* GaInO₃ (space group P6₃/mmc), point defect Sn_Ga: ML-HSE06 (remark: further charges may be stable) donor level (1+/0) above Ev 3.27 eV
* ReW₇Ca₇RbO₃₂ (space group P4̄), point defect Zn_Ca: ML-HSE06 (remark: further charges may be stable) donor level (1+/0) above Ev 0.95 eV
* SnZn₂SiP₄ (space group I4̄), point defect Hf_Sn: ML-r2SCAN with HSE06 band edges (remark: further charges may be stable) donor level (1+/0) above Ev 0.01 eV
* Ti₂ZrPb₃O₉ (space group Cm), point defect W_Zr: ML-HSE06 (remark: further charges may be stable) donor level (1+/0) above Ev 2.89 eV
* BaMg₂O₃ (space group Cmc2₁), point defect F_O: ML-r2SCAN with HSE06 band edges (remark: further charges may be stable) donor level (1+/0) above Ev 4.85 eV
* CsTaWN4 (space group P-3m1), interstitial W: ML-HSE06 (remark: further charges may be stable) donor level (1+/0) above Ev 2.46 eV
* Al₄Lu₃GdN₈ (space group P3m1), point defect N_Lu: ML-HSE06 (remark: further charges may be stable) donor level (1+/0) above Ev 1.04 eV
* CaSrPF (space group P4/nmm), point defect V_F: ML-DD-RSH-CAM (remark: further charges may be stable) donor level (1+/0) above Ev 1.91 eV
* ZnGeSbP (space group Cc), point defect Ge_Zn: ML-r2SCAN+rVV10 with HSE06 band edges (remark: further charges may be stable) donor level (1+/0) above Ev 0.74 eV
* perovskite VGdO₃, point defect v_V: ML-r2SCAN with HSE06 band edges (remark: further charges may be stable) donor level (1+/0) above Ev 0.91 eV
* YAsO₄ (space group I4₁/amd), point defect Cl_O: ML-r2SCAN with HSE06 band edges (remark: further charges may be stable) donor level (1+/0) above Ev 3.63 eV
* Bi₃Cu₂In₃Li₈O₁₈ (space group P1̄), point defect V_Bi: ML-DD-RSH-CAM (remark: further charges may be stable) donor level (1+/0) above Ev 1.88 eV